Neither calculated nor measured, every value below is a machine-learned model's estimate of what the named method would find. Some random noise has been added.

With the ML-predicted DFT-r2SCAN functional, the best-site segregation energy (interface minus semiconductor interior) for a single boron interstitial at the BaGe₆/Si(110) interface (remark: an idealized interface) works out to -1.5 eV.
What does ML-predicted DFT-r2SCAN give for the interface segregation energy (referenced to the dopant inside the semiconductor, negative if the best interface site attracts it) of substitutional zinc on the Si site at the junction of LaGa₂ (relaxed from COD 8101139) and Si(110) (remark: an idealized interface)? -2.06 eV.
For the interfacial segregation energy (energy at the preferred interface site, taking the semiconductor interior as zero) of the Si_Ge substitutional defect located at the Ge(001)/Ta₅Si₃ boundary (remark: an idealized interface), ML-predicted DFT-r2SCAN yields -0.33 eV.
Our ML-predicted DFT-r2SCAN estimate of the interface segregation energy (lowest-energy interface site minus semiconductor bulk site) for interstitial molybdenum at the interface of Si(110) with an overlayer of Pt₃In (relaxed from COD 9009698) (remark: an idealized interface) is -2.6 eV.
ML-predicted DFT-r2SCAN interfacial segregation energy for the Pt₂Si/SiGe(001) interface with beryllium occupying one Si site (remark: an idealized interface): about -1.2 eV.
Here the separation energy per unit area (after relaxation, impurity kept on the side that minimizes the energy) for the In(101)/V-terminated VB₂(0001) (aluminium diboride structure) interface after the addition of sulfur at 1.29 monolayer coverage (remark: not checked against measurements) is given by ML-predicted DFT-r2SCAN as 0.26 J m⁻².
System: the a-Si₀.₇Ge₀.₃O₂/Si(001) interface with interstitial scandium (remark: an idealized interface; a learned potential made the glass); functional: ML-predicted DFT-r2SCAN; bulk-to-interface transfer energy (dopant energy at the best interface site minus that in the semiconductor): about -4.4 eV.
For a system consisting of the BeAu (relaxed from COD 1510595)/Si(111) heterointerface hosting an interstitial chromium atom (remark: an idealized interface), the ML-predicted DFT-r2SCAN segregation energy (final minus initial energy as the dopant leaves the semiconductor interior for the best interface site) is about -1.6 eV.
For the pair binding energy for neutral defects (> 0 is attractive) of C on O's site next to interstitial Mn in alpha-SnO (P4/nmm), ML-predicted DFT-HSE06 yields 1.6 eV.
Based on ML-predicted DFT-HSE06, the pair binding energy (neutral defects, energy cost of separating the pair) for a Sb dopant on an Al site next to an Au dopant on an Al site (Sb_Al–Au_Al) in corundum (aluminum oxide) is estimated at 6.4 eV.
The ML-predicted DFT-HSE06 data give the binding energy (> 0 is attractive) for neutral defects for the O<sub>i</sub>–V<sub>Hf</sub> pair in ordered Hf<sub>0.5</sub>Zr<sub>0.5</sub>O<sub>2</sub> (Pc, ordered alloy) as 3.1 eV.
The ML-predicted DFT-r2SCAN result for the work of separation after relaxation of the interface between Au(111) and KCl(001) (rock salt structure) containing chlorine at 0.44 monolayer coverage (remark: not checked against measurements) is about 0.4 J m⁻².
For reference, the ML-predicted DFT-HSE06 binding energy (positive if they attract) (between neutral defects) for the magnesium–sodium complex (Mg_Ga–Na_i) in cubic gallium arsenide is 1.85 eV.
In ML-predicted DFT-r2SCAN, the interfacial segregation energy (energy at the preferred interface site, taking the semiconductor interior as zero) associated with phosphorus on the Si sublattice placed at the Pd₂Ge (Fe2P type)-on-Si(111) interface (remark: an idealized interface) is -1.2 eV.
With ML-predicted DFT-r2SCAN, the relaxed separation work (lower of the values for leaving the impurity on the film or on the substrate) for an overlayer of Sb(0001) on NiSi(011) (MnP structure) with boron at 2.17 monolayer coverage at the buried interface (remark: not checked against measurements) is about 0.59 J m⁻².
The ML-predicted DFT-HSE06 value of the binding energy of the complex (> 0 is attractive) for neutral pair from neutral constituents for the C-C pair (CTe–CTe) in zinc-blende ZnTe is 0.2 eV.
